# Values estimated by a neural network for known or invented materials

At the ML-r²SCAN on a learned potential's paths level, lead vacancy migration in Pb₃Ge (space group P4̄m2) (path: the easiest) shows a migration barrier of 0.29 eV. At the ML-r2SCAN level, the Bi₃Sn/a-SiO₂ interface (remark: a learned potential made the glass; this method failed a lab check) shows an EWF of 4.09 eV. At the ML-r²SCAN+rVV10 with HSE06 band edges level, a film of La(001) on SrO(001) shows an n-type SBH of 0.60 eV. According to ML-r²SCAN+rVV10, (NH₄)₂Cu₂P₆O₁₈·8H₂O (space group P1̄) has a bulk elastic modulus of 36.4 GPa. According to ML-r²SCAN+rVV10, CaNaCl₃ (space group C2/m) has an effective hole mass of 3.6 m_0. At the ML-HSE06 + SOC level, the interface of InAs with MgSe₀.₅₆₂₅S₀.₄₃₇₅ on InP(001) (remark: this method failed a lab check) shows a conduction band lineup (MgS₀.₄₃₇₅Se₀.₅₆₂₅ measured from InAs) of 1.29 eV. At the ML-r²SCAN+rVV10 with HSE06 band edges level, α-Pt₂Si(100) on trigonal SiO₂(101̄0) (remark: this method failed a lab check) shows an n-type SBH of 4.12 eV. At the ML-r2SCAN level, Ca₃La₃In₂Rh₂ (space group I4mm) shows a formation energy per atom of -0.54 eV/atom. According to ML-r2SCAN, (H₃O)(HF)F (space group P2₁/c) has a shear modulus G of 7.7 GPa. According to ML-r2SCAN, the crystalline NbVC₂/a-ZrO₂ interface (remark: a learned potential made the glass; this method failed a lab check) has an EWF of 4.17 eV. According to ML-r²SCAN+rVV10, Ba₂Cu₄P₄RuSe₁₄ (space group P1̄) has an effective hole mass of 2.30 m_0. At the ML-r2SCAN level, the (101) surface of HfMg5Sc5MnPt12 (space group Immm) shows a work function of 3.89 eV.